Machine-learning estimates, not calculations

2H-WS2, Ni interstitial directly beside a single H interstitial; ML-HSE06 (remark: shallow levels aren't counted); location of ε(0/-1) above the valence band edge: 1.22 eV
β-Si3N4, interstitial Na next to Hf on the Si sublattice; ML-predicted HSE06 (remark: shallow levels aren't counted); position of the 0/-1 level above the VBM: 4.28 eV
rutile SnO2, Al occupying one Sn site paired with the Br_O substitutional defect at nearest-neighbour distance; estimated HSE06 (remark: shallow levels aren't counted); thermodynamic charge transition level (+2/+1) from the valence band: 0.66 eV
α-Al2O3, nearest-neighbour pair of the K-on-Al substitution and Te substituting for O; estimated HSE06 (remark: shallow levels aren't counted); thermodynamic 0/-1 level above the valence band: 2.97 eV
bulk 2H-WSe2, N_i defect adjacent to Ga on the W sublattice; ML-HSE06 (remark: shallow levels aren't counted); transition level above valence band (-1/-2): 1.41 eV
zinc-blende GaAs, nearest-neighbour configuration of Fe occupying one Ga site and the C_As substitutional defect; ML-HSE06 (remark: shallow levels aren't counted); thermodynamic -1/-2 level above the valence band: 0.93 eV
A-type La2O3, Ba_La-Ge_La complex; estimated HSE06 (remark: shallow levels aren't counted); (+1/0) level measured from the valence band maximum: 0.8 eV
w-AlN, Se on N's site next to interstitial Li; surrogate HSE06 (remark: shallow levels aren't counted); energy of the +1/0 transition above the valence band top: 4.65 eV
Hf0.5Zr0.5O2 in hafnia's polar orthorhombic form, with Hf and Zr in alternate (001) planes, Ga occupying one Zr site in the first coordination shell of a single P atom replacing Zr; surrogate HSE06 (remark: shallow levels aren't counted); transition level above valence band (+2/+1): 0.5 eV
zinc-blende CdTe, single Fe interstitial with the V_Cd defect as its nearest neighbour; surrogate HSE06 (remark: shallow levels aren't counted); ε(0/-1) − E_V: 0.93 eV
tetragonal SnO, Be in place of one Sn atom next to a missing O atom; estimated HSE06 (remark: shallow levels aren't counted); energy of the +1/0 transition above the valence band top: 0.17 eV
zircon (ZrSiO4), nearest-neighbour pair of the As_O substitutional defect and W on the Si sublattice; ML-predicted HSE06 (remark: shallow levels aren't counted); (0/-1) level measured from the valence band maximum: 4.76 eV